Estimated by a model fitted to DFT

Within ML-r2SCAN+rVV10, Pnma TiSi(110) on R-3c RhF3(10-14) (remark: this method failed a lab check: work of separation) is found to have a work of interfacial separation of 3.89 J/m2.

Within ML-r2SCAN+rVV10, F-43m cadmium telluride (100) with a P4/mmm Ba2Nb5O9 (001) overlayer (remark: this method failed a lab check: work of separation) is found to have a work of interfacial separation of 0.93 J/m2.

Within ML-r2SCAN+rVV10, Pm-3m TmTl (110) with an Im-3m tungsten (111) overlayer is found to have a work of interfacial separation of 3.17 J/m2.

P63/mmc Cd(0001) on P-6m2 NbN(10-10) was studied in ML-r2SCAN+rVV10, where its work of interfacial separation equals 1 J/m2.

Within ML-r2SCAN+rVV10, Pna2_1 beryllium silicon nitride (010) with a Fm-3m indium monotelluride (100) overlayer (remark: this method failed a lab check: work of separation) is found to have a work of interfacial separation of 0.71 J/m2.

Within ML-r2SCAN+rVV10, Fm-3m PtSn2 (111) with a Fm-3m Co2MnGa (110) overlayer is found to have a work of interfacial separation of 2.07 J/m2.

Fm-3m lanthanum dihydride (111) with a C2/m Nb2Se (001) overlayer was studied in ML-r2SCAN+rVV10, where its work of interfacial separation equals 1.32 J/m2.

Within ML-r2SCAN+rVV10, Fm-3m rubidium selenide (111) with a Fm-3m cesium hexafluorogermanate (111) overlayer is found to have a work of interfacial separation of 0.2 J/m2.

Fm-3m rubidium sulfide (110) with a P2_1/m PbTi3O7 (100) overlayer was studied in ML-r2SCAN+rVV10, where its work of interfacial separation equals 1.02 J/m2.

Within ML-r2SCAN+rVV10, Pbam Y4C5(010) on P42/mnm ZnF2(100) (remark: this method failed a lab check: work of separation) is found to have a work of interfacial separation of 2.42 J/m2.

the interface between magnesium (0001) and polar orthorhombic hafnia-type zirconia (210) was studied in ML-r2SCAN+rVV10 (remark: this method failed a lab check: a work of adhesion's change between two substrates), where its work of separation (WoS) equals 1.14 J/m2.

Within ML-r2SCAN+rVV10, Cmcm Zr3AlN(001) on Fm-3m TiN(100) is found to have a work of interfacial separation of 1.94 J/m2.

Within ML-r2SCAN+rVV10, P4/nmm calcium hydride bromide (001) with a Fm-3m nickel (100) overlayer (remark: this method failed a lab check: work of separation) is found to have a work of interfacial separation of 0.43 J/m2.

F-43m ThNiSn (110) with a R-3m AgScO2 (01-12) overlayer was studied in ML-r2SCAN+rVV10, where its work of interfacial separation equals 2.16 J/m2.

Within ML-r2SCAN+rVV10, P6_3/mmc scandium monotelluride (10-13) with a Pm-3m nickel monoaluminide (111) overlayer is found to have a work of interfacial separation of 2.69 J/m2.

Within ML-r2SCAN+rVV10, Fm-3m lanthanum phosphide (100) with an I4/mcm Ba3TiS5 (001) overlayer is found to have a work of interfacial separation of 0.61 J/m2.

Within ML-r2SCAN+rVV10, Pm-3m potassium zinc fluoride (100) with an I-4 trinickel phosphide (110) overlayer (remark: this method failed a lab check: work of separation) is found to have a work of interfacial separation of 0.79 J/m2.

C2/c tantalum pentoxide (100) with a Pnma titanium monosilicide (001) overlayer was studied in ML-r2SCAN+rVV10 (remark: this method failed a lab check: work of separation), where its work of interfacial separation equals 1.15 J/m2.

Pa-3 palladium diantimonide (111) with a Fddd titanium disilicide (001) overlayer was studied in ML-r2SCAN+rVV10, where its work of interfacial separation equals 2.8 J/m2.

P-6m2 tantalum nitride (10-10) with a Fm-3m Co2MnGe (111) overlayer was studied in ML-r2SCAN+rVV10, where its work of interfacial separation equals 3.03 J/m2.

Within ML-r2SCAN+rVV10, Fm-3m nickel (110) with a P-62m Pd2Ge (11-21) overlayer is found to have a work of interfacial separation of 3.47 J/m2.

P6_3/mmc PtSn (10-10) with a Pm-3m lanthanum tristannide (100) overlayer was studied in ML-r2SCAN+rVV10, where its work of interfacial separation equals 1.55 J/m2.

Within ML-r2SCAN+rVV10, F-43m beryllium sulfide (100) with a P4_12_12 silica (001) overlayer is found to have a work of interfacial separation of 2.95 J/m2.

Within ML-r2SCAN+rVV10, I4/mcm dinickel boride (110) with a C2/m niobium ditelluride (20-1) overlayer is found to have a work of interfacial separation of 1.83 J/m2.

the interface between palladium (001) and β-gallia-type gallium oxide (010) was studied in ML-r2SCAN+rVV10 (remark: this method failed a lab check: a work of adhesion's change between two substrates), where its work of separation (WoS) equals 1.84 J/m2.

the interface between palladium (001) and aluminum phosphate (10−12) was studied in ML-r2SCAN+rVV10 (remark: this method failed a lab check: a work of adhesion's change between two substrates), where its work of separation (WoS) equals 0.8 J/m2.

Within ML-r2SCAN+rVV10, Pm-3m TiRu(100) on Pm-3m SrTiO3(110) (remark: this method failed a lab check: work of separation) is found to have a work of interfacial separation of 2.55 J/m2.

Within ML-r2SCAN+rVV10, P4/mmm NbRu(101) on Ccce AuSn4(110) is found to have a work of interfacial separation of 2.75 J/m2.

Y(0001) on Ta-ended Ta2AlC(0001) (211 MAX structure) was studied in ML-r2SCAN+rVV10 (remark: this method has passed no lab check, and failed one on pairs that react), where its work of separation (WoS) equals 3.42 J/m2.

P6_3/mmc Ti2GaN (0001) with a Fm-3m palladium (111) overlayer was studied in ML-r2SCAN+rVV10, where its work of interfacial separation equals 5.77 J/m2.

Fm-3m yttrium monoselenide (100) with an Im-3m sodium (100) overlayer was studied in ML-r2SCAN+rVV10, where its work of interfacial separation equals 0.45 J/m2.

Im-3m sodium (110) with a P6/mmm LaGa2 (10-12) overlayer was studied in ML-r2SCAN+rVV10, where its work of interfacial separation equals 1.16 J/m2.